Estimated by a model fitted to DFT

estimated HSE06 run on alpha-Al2O3 [R-3c], complex of one In atom in place of a host Al atom and Ta on the Al sublattice at nearest-neighbour separation finished: binding energy (positive if they attract) (Fermi level at mid-gap) = 0.07 eV